# Output of a DFT surrogate for known or invented materials

Calculations on intermetallic Sr₃Sn₂Bi₄ in C2/c with ML-r2SCAN+rVV10 yield an atomic volume of 36.7 Å3/atom.

With ML-r2SCAN+U and HSE06, we obtain for MgBeNiTi₃O₉ in P3 a band center of the strongest IR absorption of 465 1/cm.

Calculations on RbBiCu₂F₈ (rubidium bismuth copper fluoride) in I422 with ML-r2SCAN yield a minimum lattice thermal conductivity of 0.764 W/(m K).

With ML-r2SCAN, we obtain for Zr₆Ti₃Fe₄Sb₁₂Rh₈ in P-3m1 an equivalent Debye temperature for the first phonon frequency moment of 297 K.

Calculations on Sr₂PdF₆ (strontium palladium fluoride) in Cmce with ML-r2SCAN yield an integrated IR intensity (strongest peak) of 392 km/mol.

With ML-r2SCAN, we obtain for CaLaZn10 in Pmmm a calculated density of 6.59 g/cm3.

With ML-r2SCAN+SOC, we obtain for Na3InF6 in P21/c a spin splitting ΔEVB of 0.00 meV.

With ML-r2SCAN+rVV10, we obtain for ordered Sr₀.₆₂₅Ca₀.₃₇₅Te in R-3m a valence-band separation Ev1 − Ev2 of 0.000 eV.

With ML-r2SCAN+rVV10, we obtain for PtSn₂(111) (Fm-3m) on a lithium sulfide (110) (Fm-3m) substrate a minimum atom–atom distance between film and substrate of 2.60 Å.

With ML-HSE06, we obtain for Mn₃GeO₅ in P2₁ a refractive index anisotropy (Δn) of 0.026.

With ML-r2SCAN+SOC, we obtain for C38H30F2O2 in P-1 a spin splitting ΔEVB of 0.00 meV.

With ML-r2SCAN, we obtain for intermetallic Mg₄Zr₁₆Co₁₅Ir₅ in P4/mmm a ħω_p (intraband, unscreened) of 2.64 eV.